All values below are estimates from a machine-learned model of what the named method would give, not calculations or measurements. Some random noise has been added.

The estimated HSE06 data give the binding energy (energy released when two neutral defects form a neutral pair) for a pair of adjacent defects in 1L-MoSe2 comprising the As-on-Mo substitution and an extra Zn atom on the monolayer as 3.1 eV.
For a nearest-neighbor Sb(O)–Cl(O) pair in rutile SnO2, the pairing energy for neutral defects (positive = bound) expected from estimated HSE06 is 0.8 eV.
In the estimated HSE06 description of S_P-Na_i in 3C-GaP, the association energy (neutral pair from neutral constituents, positive if bound) is 0.47 eV.
Checked the estimated HSE06 binding energy of the complex (isolated defects minus complex) for neutral pair from neutral constituents for Cr on Hf's site next to interstitial Na in monoclinic HfO2 (P21/c) and got 5.4 eV.
The estimated HSE06 prediction for the binding energy (positive if they attract) (between neutral defects) of ruthenium at the tin position next to the titanium interstitial in cassiterite (tin dioxide) is 3.7 eV.
Entry for a vacancy of Ca next to interstitial Ru in CaF2 (Fm-3m): estimated HSE06 binding energy (positive if they attract) (between neutral defects) = 9.8 eV.
The complex binding energy (energy released on pairing) for neutral defects that estimated HSE06 assigns to the tungsten interstitial next to a missing oxygen atom in rhombohedral lanthanum aluminate is about 3.30 eV.
